Q: What does ML-r²SCAN give for Sc2Mn2Sn2C in C2/m, no. 12?
A: The average elastic wave velocity v_m is 3.0 km/s.